ML-r2SCAN gives Cs5SiAs3 in Pnma a largest gap in the phonon spectrum of 196 cm-1. ML-r2SCAN predicts that YRhSn intermetallic in P-62m, no. 189 has a largest gap in the phonon spectrum of 0 cm-1. ML-r2SCAN+rVV10 gives Li2TeBr6 in P-31m a largest gap in the phonon spectrum of 28 cm-1. ML-r2SCAN+U gives GdNbCr2Sn2O11 in Ima2, no. 46 a largest gap in the phonon spectrum of 13 cm-1. ML-r2SCAN+U gives Mn2GeO5 in Fddd a largest gap in the phonon spectrum of 88 cm-1. ML-r2SCAN predicts that Sr2YGaO5 (strontium yttrium gallium oxide) in Cmc21, no. 36 has a largest gap in the phonon spectrum of 14 cm-1. ML-r2SCAN predicts that Mn2InSb3Se8 in P-1, no. 2 has a largest gap in the phonon spectrum of 1 cm-1. ML-r2SCAN predicts that Ag3Ga2Ge3P6 in I-43m, no. 217 has a largest gap in the phonon spectrum of 31 cm-1. ML-r2SCAN predicts that RhCuSn intermetallic in P63mc, no. 186 has a largest gap in the phonon spectrum of 3 cm-1. ML-r2SCAN predicts that SnPtGeN6 in P-31c, no. 163 has a largest gap in the phonon spectrum of 149 cm-1. ML-r2SCAN+rVV10 gives CdGa4Sb4Se in Pmn21, no. 31 a largest gap in the phonon spectrum of 5 cm-1. ML-r2SCAN predicts that CaKP in P-62m has a largest gap in the phonon spectrum of 0 cm-1. ML-r2SCAN predicts that Na9SbS3 in Pm-3m, no. 221 has a largest gap in the phonon spectrum of 5 cm-1. ML-r2SCAN gives Hf3Al6Ru2SO21 in P-1, no. 2 a largest gap in the phonon spectrum of 36 cm-1. ML-r2SCAN gives KZn2(BO3)Br2 in R32, no. 155 a largest gap in the phonon spectrum of 309 cm-1. ML-r2SCAN gives Al6Ge5 (aluminum germanide) in R-3c, no. 167 a largest gap in the phonon spectrum of 9 cm-1. ML-r2SCAN+rVV10 gives SbSeBr in Pnma, no. 62 a largest gap in the phonon spectrum of 12 cm-1. ML-r2SCAN predicts that Ca6Y3Zr3CoO16 in Cmcm, no. 63 has a largest gap in the phonon spectrum of 17 cm-1. ML-r2SCAN gives spinel NiRh2S4 a largest gap in the phonon spectrum of 26 cm-1. ML-r2SCAN predicts that K3TlAsP in Fmmm, no. 69 has a largest gap in the phonon spectrum of 42 cm-1. ML-r2SCAN gives AcScIrO6 (actinium scandium iridium oxide) in P312, no. 149 a largest gap in the phonon spectrum of 57 cm-1. ML-r2SCAN+rVV10 gives Sr3O2S in P-3m1, no. 164 a largest gap in the phonon spectrum of 2 cm-1. ML-r2SCAN gives Zr3Mn2FeGe6B in P3m1 a largest gap in the phonon spectrum of 159 cm-1. ML-r2SCAN+U predicts that ScB4O6(OH)2Cl in Cc, no. 9 has a largest gap in the phonon spectrum of 2242 cm-1. ML-r2SCAN gives Ba2CaBiO6 (barium calcium bismuth oxide) in P21/c, no. 14 a largest gap in the phonon spectrum of 92 cm-1. ML-r2SCAN predicts that HfFe7CoGe in P3 has a largest gap in the phonon spectrum of 3 cm-1. ML-r2SCAN gives NiAl3 intermetallic in Pnma, no. 62 a largest gap in the phonon spectrum of 6 cm-1. ML-r2SCAN gives Th7Ag9As7SO11 in P4/nmm, no. 129 a largest gap in the phonon spectrum of 20 cm-1. ML-r2SCAN+U predicts that Y4Cu2O9 (yttrium copper oxide) in P-421c, no. 114 has a largest gap in the phonon spectrum of 9 cm-1. ML-r2SCAN gives Sc4Sb2Se3 in C2/m, no. 12 a largest gap in the phonon spectrum of 4 cm-1. ML-r2SCAN+U+rVV10 gives CsCrBr3 (cesium chromium bromide) in C2/c, no. 15 a largest gap in the phonon spectrum of 27 cm-1. ML-r2SCAN predicts that MoCo3 intermetallic in P63/mmc, no. 194 has a largest gap in the phonon spectrum of 0 cm-1.